- rhombohedral silicon mononitride (#160): ML-r2SCANh electronic permittivity 4.82
- cubic C(110) covered by GaSe(0001) [P6$_{3}$/mmc]: ML-r2SCAN+rVV10 with HSE06 band edges valence offset (film less substrate) 1.18 eV
- Pbcn Mo2C(010) on Pnma Ca2Sn(100): ML-r2SCAN+rVV10 with HSE06 band edges (remark: this method failed a lab check) electron barrier 0.16 eV
- Ag(111)/Ti-terminated Ti$_{2}$SC(0001): ML-r2SCAN+rVV10 (remark: this method failed a lab check) work of separation 3.25 J/m²
- tetragonal ThMn$_{2}$Si$_{2}$ (#139): ML-DFT-r2SCAN (remark: without LO-TO splitting) top optical phonon 360 cm⁻¹
- CaLa4P4SeS12 (C2/c): ML-r2SCAN+rVV10 predicted band gap 2.30 eV
- Cd(0001)–single-layer Bi$_{2}$Se$_{3}$ interface: ML-r2SCAN+rVV10 unrelaxed work of separation 0.49 J/m²
- tetragonal GdSn$_{3}$O$_{6}$ (#139): ML-r2SCAN+U bulk modulus 98 GPa
- Nb/H-terminated diamond(100) metal-semiconductor junction: ML-r2SCAN with HSE06 band edges (remark: this method failed a lab check) electron barrier 4.52 eV
- In0.0625Ga0.9375As0.5625Sb0.4375/AlAs0.875Sb0.125 on GaAs(001): ML-HSE06 + SOC (remark: this method failed a lab check) hole barrier from the first layer into the second 0.92 eV
- non-crystalline Al$_{31}$Te$_{7}$Se$_{62}$ (at.%): ML-r2SCAN+rVV10 (remark: a learned potential made the glass) density 4.10 g/cm³
- Ba2WO4 (C2/c): ML-DFT-r2SCAN mean electron mass 1.56 electron masses